Estimated by a model fitted to DFT

- c-Si, Na_i-Na_i complex: ML-HSE06 binding energy (positive if they attract) (Na_i(+1) + Na_i(+1) + 2 e⁻ → Na_i–Na_i(0)) -0.03 eV
- wurtzite GaN, O_N-Be_i complex: estimated HSE06 fixed-charge binding energy for O_N(+1) + Be_i(+2) + 2 e⁻ → O_N–Be_i(+1) 0.04 eV
- rhombohedral perovskite LaAlO3, Na atom at an interstitial site beside a Ga_Al substitution: ML-predicted HSE06 fixed-charge binding energy for Ga_Al(0) + Na_i(+1) → Ga_Al–Na_i(+1) 0.09 eV
- α-Al$_{2}$O$_{3}$ in R$\bar{3}$c, vanadium interstitial neighboring tantalum substituting for aluminum: ML-estimated HSE06 binding energy (positive if they attract) (Ta_Al(0) + vanadium_i(+1) → Ta_Al–vanadium_i(+1)) 1.57 eV
- α-quartz SiO2 in P3221, Mg_Si-Cu_i complex: ML-HSE06 complex binding energy for total charge +1 2.98 eV
- ferroelectric orthorhombic HfO2, interstitial Li next to interstitial Mn: ML-predicted HSE06 pair binding energy at total charge +1 0.18 eV
- c-In2O3, substitutional C on the O sublattice next to an Y atom occupying an In site: ML-estimated HSE06 fixed-charge binding energy for C_O(+2) + Y_In(0) → C_O–Y_In(+2) -0.16 eV
- HfSiO4 in I41/amd, B_Si-Ta_Hf pair: estimated HSE06 binding energy associated with B_Si(-1) + Ta_Hf(+1) → B_Si–Ta_Hf(0) 0.56 eV
- beta-Ga2O3, substitutional S on the O sublattice paired with a N atom at an interstitial site: ML-predicted HSE06 binding energy (positive if they attract) (S_O(0) + N_i(0) → S_O–N_i(0)) -0.12 eV
- monoclinic ZrO2 in P21/c, Fe on Zr's site next to Sn on Zr's site: ML-HSE06 pair binding energy (Fe_Zr(-2) + Sn_Zr(-2) → Fe_Zr–Sn_Zr(-4)) -0.49 eV
- zinc-blende GaAs in F-43m, Fe at an interstitial site as a nearest neighbour of one Zr atom in place of a host Ga atom: estimated HSE06 binding energy (positive if they attract) (Zr_Ga(+1) + Fe_i(+1) → Zr_Ga–Fe_i(+2)) -0.2 eV
- beta-SiC, interstitial Be atom and Au on the Si sublattice on neighbouring sites: ML-predicted HSE06 stabilization energy of the pair in Au_Si(-2) + Be_i(+2) → Au_Si–Be_i(0) 3.33 eV
- zinc-blende GaP in F-43m, Re_Ga-Mn_i complex: surrogate HSE06 binding energy of the complex formed via Re_Ga(0) + Mn_i(0) → Re_Ga–Mn_i(0) 0.84 eV
- C in Fd-3m, In at a site normally held by C and one P atom in place of a host C atom side by side: ML-estimated HSE06 defect-pair binding energy for In_C(-1) + P_C(+1) → In_C–P_C(0) -0.55 eV
- zinc-blende SiGe in F-43m, Re on Si's site next to W on Si's site, an ordered alloy: ML-predicted HSE06 binding energy of the complex formed via Re_Si(-1) + W_Si(0) → Re_Si–W_Si(-1) 0.52 eV
- zinc-blende BAs, Na_B substitutional defect in the first coordination shell of Be occupying one B site: ML-estimated HSE06 defect-pair binding energy for Be_B(-1) + Na_B(0) + h⁺ → Be_B–Na_B(0) 0.64 eV
- CuAu-I ordered InGaAs2 in P-4m2, complex of the As vacancy and a Na_i interstitial, an ordered alloy: surrogate HSE06 binding energy (positive if they attract) (between neutral defects) 0.38 eV
- fluorite CaF2, C on F's site next to a vacancy of F: ML-HSE06 neutral complex dissociation energy 3.87 eV
- ZrSiO4 in I41/amd, substitutional Se on the O site and substitutional Ta on the Si site side by side: surrogate HSE06 defect-pair binding energy for Se_O(0) + Ta_Si(0) → Se_O–Ta_Si(0) 0.55 eV
- wurtzite AlN, vacant Al site directly beside Li substituting for Al: ML-estimated HSE06 reaction energy gain for Li_Al(-2) + v_Al(-3) → Li_Al–v_Al(-5) -2.38 eV
- alpha-quartz GeO2 in P3121, complex of a Be atom occupying a Ge site and a Li atom at an interstitial site: ML-predicted HSE06 binding energy in the neutral charge state 4.63 eV
- β-Si3N4, nearest-neighbour pair of one Ga atom in place of a host Si atom and the Ca-on-Si substitution: ML-predicted HSE06 binding energy (positive if they attract) (Ca_Si(-2) + Ga_Si(-1) → Ca_Si–Ga_Si(-3)) -1.31 eV
- diamond-cubic Ge in Fd-3m, F_Ge-F_i complex: ML-HSE06 binding energy (positive if they attract) (F_Ge(+1) + F_i(-1) → F_Ge–F_i(0)) 1.86 eV
- cubic Y2O3 in Ia-3, substitutional Zn on the Y sublattice beside Ge substituting for Y: ML-estimated HSE06 association energy for Ge_Y(-3) + Zn_Y(-1) → Ge_Y–Zn_Y(-4) -0.27 eV
- wurtzite BeO, Zr on Be's site next to a vacancy of O: surrogate HSE06 binding energy (positive if they attract) (Zr_Be(-1) + v_O(-2) → Zr_Be–v_O(-3)) 5.79 eV